Neural-network predictions:

Rb4Cu4Ge19 (P-43n), (110) surface
functional: ML-r²SCAN
surface energy: 0.72 J m⁻²